# Approximate values from a learned model for materials that may not exist (not calculations)

When Mg5Zn2NiO8 in P4/mmm, #123 is calculated with ML-HSE06, the estimated band gap is 4.2 eV.

When Al5As3S3 in Pmm2, #25 is calculated with an ML model of an optimally tuned hybrid with spin-orbit coupling, the estimated band gap is 2.8 eV.

We ran ML-HSE06 on AgNiCoS4 in P2/c, #13 and found that its estimated band gap is 0.3 eV.

When LiBiP2Se6 in P312, #149 is calculated with ML-G0W0 with spin-orbit coupling, the estimated band gap is 2.2 eV.

We ran ML-HSE06 on CuNb4S8 in P63/mmc, #194 and found that its estimated band gap is 0.0 eV.

We ran ML-HSE06 on Cu2MnRh2S6 in C2/m, #12 and found that its estimated band gap is 0.4 eV.

When K2CoS2 in Ibam, #72 is calculated with ML-HSE06, the estimated band gap is 3.4 eV.

We ran ML-GW (G0W0 from r2SCAN) on Mg5TiCdIn2O11 in R3, #146 and found that its estimated band gap is 5.1 eV.

We ran ML-HSE06 on RaNa8SrC6N12 in Im-3m and found that its estimated band gap is 4.5 eV.

When YCaTi2Pt4Sb4 in I-4 is calculated with ML-G0W0 with spin-orbit coupling, the estimated band gap is 0.8 eV.

When V3Ga2N in P4132, #213 is calculated with ML-HSE06, the estimated band gap is 0.0 eV.

When Cs3TeO3F3 in Cmc21, #36 is calculated with ML-HSE06, the estimated band gap is 4.7 eV.

We ran ML-HSE06 on Li2RhGeO6 in Pnn2, #34 and found that its estimated band gap is 1.3 eV.

When HgZnSn2As4 in I-4, #82 is calculated with ML-HSE06, the estimated band gap is 0.1 eV.

When Hf3Ni3IrAs4 in Pm is calculated with ML-HSE06, the estimated band gap is 0.0 eV.

We ran ML-HSEsol on Tl2PbI4 in Pbam, #55 and found that its estimated band gap is 2.6 eV.